junction between InGaP (In fraction 0.125) and GaAsP (P fraction 0.125) (substrate: GaAs(001)) by ML-HSE06 + SOC (remark: this method failed a lab check) → conduction-band offset (second layer minus the first layer) -0.07 eV